Estimated by a model fitted to DFT

Within ML-estimated r2SCAN+rVV10, Pm-3m SrMg(110) on Fm-3m MgO(100) (remark: this method failed a lab check: work of separation) is found to have a work of separation of 0.44 J/m².

R-3m LiPb(10-11) on Fm-3m CaF2(110) was studied in ML-estimated r2SCAN+rVV10 (remark: this method failed a lab check: work of separation), where its work of separation equals 0.87 J/m².

cerium(001)/WC-ended ζ-Fe2N-structured ditungsten carbide (110) was studied in ML-estimated r2SCAN+rVV10 (remark: this method has passed no lab check, and failed one on pairs that react), where its work of separation equals 4.1 J/m².

Within ML-estimated r2SCAN+rVV10, a P42/nmc hafnium oxide (101)/P-6m2 indium monoselenide (0001) stack is found to have a work of separation of 0.31 J/m².

Pna21 BiInO3(100) on Pnma PrScO3(100) was studied in ML-estimated r2SCAN+rVV10, where its work of separation equals 2.53 J/m².

a Fm-3m nickel(110)/Pm-3m cobalt aluminide (111) stack was studied in ML-estimated r2SCAN+rVV10, where its work of separation equals 5.06 J/m².

a Pm-3m YPd3(111)/Fm-3m actinium dihydride (110) stack was studied in ML-estimated r2SCAN+rVV10, where its work of separation equals 1.83 J/m².

Within ML-estimated r2SCAN+rVV10, R-3m Ti8C5(01-15) on Im-3m Ta(100) is found to have a work of separation of 3.5 J/m².

Im-3m Li(100) on Fm-3m LiF(100) was studied in ML-estimated r2SCAN+rVV10 (remark: this method failed a lab check: work of separation), where its work of separation equals 0.39 J/m².

a Pnma Ir2Si(001)/P-421m barium tritelluride (001) stack was studied in ML-estimated r2SCAN+rVV10 (remark: this method failed a lab check: work of separation), where its work of separation equals 1.96 J/m².

Fm-3m AgBr(100) on P4/nmm LaOF(101) was studied in ML-estimated r2SCAN+rVV10, where its work of separation equals 0.54 J/m².

Within ML-estimated r2SCAN+rVV10, a Cmcm niobium monoboride (010)/R-3m thallium bismuth telluride (10-14) stack (remark: this method failed a lab check: work of separation) is found to have a work of separation of 2.67 J/m².

a P6/mmm ThIr5(0001)/Fm-3m magnesium selenide (100) stack was studied in ML-estimated r2SCAN+rVV10 (remark: this method failed a lab check: work of separation), where its work of separation equals 1.95 J/m².

a P-421m barium tritelluride (100)/R-3m RbLaSe2(0001) stack was studied in ML-estimated r2SCAN+rVV10, where its work of separation equals 0.32 J/m².

Within ML-estimated r2SCAN+rVV10, a Pmn21 Te2SO7(010)/F-43m silicon carbide (110) stack is found to have a work of separation of 1.11 J/m².

P4/mmm FePt(001) on Pm-3m CsCl(100) was studied in ML-estimated r2SCAN+rVV10 (remark: this method failed a lab check: work of separation), where its work of separation equals 0.74 J/m².

Fd-3m HfW2(100) on I4/mmm Pt2Si(112) was studied in ML-estimated r2SCAN+rVV10, where its work of separation equals 4.76 J/m².

a Pnma strontium hafnate (010)/P4/nmm bismuth oxyiodide (001) stack was studied in ML-estimated r2SCAN+rVV10, where its work of separation equals 0.49 J/m².

an I4/mmm titanium hydride (112)/P63/mmc beryllium(0001) stack was studied in ML-estimated r2SCAN+rVV10, where its work of separation equals 2.38 J/m².

a Pnnm Pd2B(010)/Fm-3m potassium hydride (110) stack was studied in ML-estimated r2SCAN+rVV10 (remark: this method failed a lab check: work of separation), where its work of separation equals 1.49 J/m².

an I41md niobium phosphide (001)/Fm-3m barium telluride (100) stack was studied in ML-estimated r2SCAN+rVV10 (remark: this method failed a lab check: work of separation), where its work of separation equals 1.41 J/m².

a Pbam calcium orthostannate (010)/R-3m potassium lanthanum sulfide (10-14) stack was studied in ML-estimated r2SCAN+rVV10, where its work of separation equals 0.79 J/m².

a Pnma iron carbide (110)/R-3m HgIn(10-14) stack was studied in ML-estimated r2SCAN+rVV10, where its work of separation equals 1.79 J/m².

Within ML-estimated r2SCAN+rVV10, a P63/mmc magnesium(0001)/Fm-3m rubidium sulfide (111) stack (remark: this method failed a lab check: work of separation) is found to have a work of separation of 0.22 J/m².

a Fm-3m actinium(100)/R-3m molybdenum diboride (01-12) stack was studied in ML-estimated r2SCAN+rVV10, where its work of separation equals 2.66 J/m².

an I4/mmm RbAgO(110)/P2/c yttrium tantalate (001) stack was studied in ML-estimated r2SCAN+rVV10, where its work of separation equals 0.52 J/m².

a Pm-3n Nb3Pt(110)/Pnma hafnium monosilicide (001) stack was studied in ML-estimated r2SCAN+rVV10, where its work of separation equals 3.61 J/m².

Within ML-estimated r2SCAN+rVV10, a C2221 Y3TaO7(100)/Fm-3m rubidium hexachlorotellurate (110) stack is found to have a work of separation of 0.79 J/m².

Within ML-estimated r2SCAN+rVV10, a P4/nmm Ta2Se(001)/Fm-3m strontium telluride (100) stack (remark: this method failed a lab check: work of separation) is found to have a work of separation of 0.37 J/m².

a Fdd2 Y3Ge5(011)/Pa-3 platinum diphosphide (100) stack was studied in ML-estimated r2SCAN+rVV10 (remark: this method failed a lab check: work of separation), where its work of separation equals 1.91 J/m².

a P6/mmm yttrium disilicide (11-20)/R-3m sodium yttrium sulfide (0001) stack was studied in ML-estimated r2SCAN+rVV10 (remark: this method failed a lab check: work of separation), where its work of separation equals 0.73 J/m².

a P21212 As2SO6(001)/C2/c tantalum pentoxide (100) stack was studied in ML-estimated r2SCAN+rVV10, where its work of separation equals 0.7 J/m².